Estimates from a network trained on simulations for materials that may not exist (not first-principles results)

| formula | symmetry | method | bulk modulus [GPa] |
|---|---|---|---|
| Ga2CdS4 | Fm-3 | ML-r²SCAN | 73 |
| MgSr7Br14F2 | P1 | ML-r²SCAN | 28.0 |